ML estimates for known or invented materials (not first-principles results):

According to ML-r2SCAN+rVV10, orthorhombic YInO3 has an estimated E_gap of 3.40 eV.
According to ML-r2SCANh, orthorhombic BaGeAs2 (Pna21, #33) has an estimated E_gap of 1.25 eV.
At the ML-optB86b-vdW level, GaGe2SbS2 (R-3m) shows an estimated E_gap of 0.04 eV.
At the ML-r²SCAN level, Na3PdFe3O8 (R-3m) shows an estimated E_gap of 1.05 eV.
According to ML-r²SCAN, Zn5Co2Ir12Pd5 (P-4m2) has an estimated E_gap of 0.00 eV.
According to ML-r²SCAN, tetragonal CaPt2CoSi (P4/nmm, #129) has an estimated E_gap of 0.00 eV.
At the ML-r²SCAN level, rhombohedral Rb2Ca8Si3As2 (R-3m, #166) shows an estimated E_gap of 1.01 eV.
According to ML-r2SCAN+rVV10, monoclinic Rb3K2InBr6 (C2/m, #12) has an estimated E_gap of 3.57 eV.
At the ML-r²SCAN level, monoclinic Sc5Mg (C2/m, #12) shows an estimated E_gap of 0.00 eV.
According to ML-r2SCAN+rVV10, monoclinic Ru2Te3Se (Pm, #6) has an estimated E_gap of 0.05 eV.
According to ML-r2SCAN+U, tetragonal RbSb2O6 (I41/amd, #141) has an estimated E_gap of 0.00 eV.
According to ML-r²SCAN, monoclinic CuPd (C2/m, #12) has an estimated E_gap of 0.00 eV.
According to ML-r2SCAN+rVV10, Rb3BP2 (C2/c) has an estimated E_gap of 2.00 eV.
At the ML-r²SCAN level, orthorhombic SrC (Immm, #71) shows an estimated E_gap of 0.00 eV.
At the ML-r²SCAN level, orthorhombic GeMo7 (Cmmm, #65) shows an estimated E_gap of 0.00 eV.
At the ML-r2SCAN+U level, orthorhombic Ba4MnV6H5F18 (P212121, #19) shows an estimated E_gap of 2.29 eV.